Surrogate-model predictions

Within ML-estimated HSE, a Be–N defect pair (Be_i–N_i) in gallium nitride is found to have a complex binding energy for Fermi level at the conduction band minimum (positive = bound) of 2.66 eV.
N on O's site next to interstitial Co in monoclinic HfO2 (P21/c) was studied in ML-estimated HSE, where its complex binding energy for (N_O–Co_i)⁻¹ formed from N_O⁻¹ + Co_i⁰ (positive = bound) equals 0.25 eV.
A Cl–Mo defect pair (Cl_N–Mo_Al) in aluminum nitride was studied in ML-estimated HSE, where its complex binding energy for neutral defects (positive = bound) equals 2.75 eV.
Within surrogate HSE, a Na–Ti defect pair (Na_Ca–Ti_Ca) in fluorite calcium fluoride is found to have a complex binding energy for (Na_Ca–Ti_Ca)⁺² formed from Na_Ca⁰ + Ti_Ca⁺² (positive = bound) of 0.4 eV.
A Cl–Ga defect pair (Cl_O–Ga_O) in corundum (alumina) was studied in estimated HSE (remark: shallow levels aren't counted), where its (−1/0) CTL above the VBM equals 5.89 eV.
A Sn–Cr defect pair (Sn_Ga–Cr_i) in gallium arsenide was studied in surrogate HSE, where its complex binding energy for (Sn_Ga–Cr_i)⁺² formed from Sn_Ga⁺¹ + Cr_i⁺¹ (positive = bound) equals -0.3 eV.
Within surrogate r²SCAN, Mn_i migration in rutile germanium dioxide (P4_2/mnm, No. 136) (+2 charge state) is found to have a migration barrier of 0.77 eV.
A Li–Li defect pair (Li_Si–Li_Si) in β-silicon nitride was studied in ML-estimated HSE, where its complex binding energy for neutral defects (positive = bound) equals 1.97 eV.
A Be–Cu defect pair (Be_i–Cu_i) in A-lanthanum oxide was studied in ML-predicted HSE (remark: shallow levels aren't counted), where its (+1/+3) CTL above the VBM equals 3.78 eV.
A S–Na defect pair (S_Ge–Na_i) in germanium was studied in ML-predicted HSE, where its complex binding energy for (S_Ge–Na_i)⁻¹ formed from S_Ge⁰ + Na_i⁺¹ + 2 e⁻ (positive = bound) equals 0.68 eV.
Within estimated r²SCAN, diffusion of the Li_Ta-V_Ta complex in bcc tantalum (Im-3m, No. 229) is found to have a migration barrier of 0.88 eV.
Sn on Si's site next to Sr on Si's site in α-quartz SiO2 (P3221) was studied in surrogate HSE, where its complex binding energy for neutral defects (positive = bound) equals 0.81 eV.